All values below are estimates from a machine-learned model of what the named method would give, not calculations or measurements. Some random noise has been added.

The surrogate HSE06 hybrid DFT data give the binding energy (positive if they attract) (between neutral defects) for the Au-Co pair (Au<sub>i</sub>–Co<sub>Ge</sub>) in zinc blende Si<sub>0.5</sub>Ge<sub>0.5</sub> (ordered alloy structure) as 1.1 eV.
Result for an interstitial niobium atom at the interface of Si(001) with an overlayer of Yb (remark: an idealized interface), surrogate r2SCAN meta-GGA level, interface segregation energy: about -0.73 eV.
The table lists the surrogate HSE06 hybrid DFT attachment energy (one extra neutral interstitial joining a neutral cluster, positive if bound) for the dopant-decorated vacancy B4V in α-Ge with one manganese atom in an interstitial position attached as about 3.3 eV.
Applied to the Nb_i defect bound to the In2V cluster in diamond cubic elemental silicon (Fd-3m, #227), surrogate HSE06 hybrid DFT gives the sequential binding energy (energy with which the preformed neutral cluster holds one further neutral interstitial) as about 1.98 eV.
The surrogate HSE06 hybrid DFT number for the interstitial binding energy (relative to the existing neutral cluster and a distant neutral interstitial, positive if bound) of the complex formed when the Ta_i defect joins the vacancy-centred BeV cluster in diamond-cubic Ge (Fd3̄m, No. 227) is 3.1 eV.
The surrogate HSE06 hybrid DFT result for the interstitial trapping energy of the complex formed when the hydrogen interstitial joins the Al3V cluster in diamond-cubic germanium (Fd-3m) (remark: all defects neutral) is about 1.91 eV.
With the surrogate r2SCAN meta-GGA functional, the dopant segregation energy (best interface site relative to the semiconductor interior, negative if the interface is preferred) for the Mo/Si(111) interface with one boron atom in place of a host Si atom (remark: an idealized interface) works out to -0.5 eV.
Question: For Si on O's site next to interstitial Nb in anatase TiO2 (I41/amd), what is the binding energy of the complex for neutral pair from neutral constituents (energy released on pairing) in surrogate HSE06 hybrid DFT? Answer: 0.4 eV.
For the association energy for neutral pair from neutral constituents (isolated defects minus complex) for a substitutional Mn impurity at the Ge site adjacent to an interstitial Cr atom in zinc blende SiGe (long-range-ordered alloy), the surrogate HSE06 hybrid DFT value is 2.2 eV.
Applied to an extra platinum atom between lattice sites at the interface of SiGe(001) with an overlayer of RhSi (remark: an idealized interface), surrogate r2SCAN meta-GGA gives the segregation energy per dopant atom as -2.06 eV.
The surrogate r2SCAN+rVV10 value of the relaxed separation energy per unit area for Al(111)/SnO2(110) with manganese at a dose of 7.0e14 cm^-2 between film and substrate (remark: this method failed a lab check: a work of adhesion's change between two substrates) is 2.2 J/m².
The surrogate HSE06 hybrid DFT value of the E_bind (neutral pair from neutral constituents, positive means attraction) for Ba on Si's site next to vanadium on Si's site in diamond cubic Si (Fd-3m) is about 3.1 eV.
In surrogate r2SCAN meta-GGA, the interfacial dopant segregation energy associated with one phosphorus atom in place of a host Si atom located at the Si(001)/BaSi boundary (remark: an idealized interface) is about -2.0 eV.
System: vanadium at an interstitial site at the plane of contact between Er5Si3 (Mn5Si3 type) and Si(001) (remark: an idealized interface); functional: surrogate r2SCAN meta-GGA; interface segregation energy (referenced to the dopant inside the semiconductor, negative if the best interface site attracts it): -1.9 eV.
The surrogate HSE06 hybrid DFT value of the E_bind (neutral pair from neutral constituents, energy released on pairing) for a pair made of an Ag dopant on a Ge site and the Ag interstitial in zinc-blende Si0.5Ge0.5 (ordered alloy) is about 1.55 eV.
